Crystal, Symmetry, Theory, Unscreened plasma energy of the conduction electrons [eV]
intermetallic WThBi, "P4/nmm, tetragonal", ML-r²SCAN+rVV10, 3.36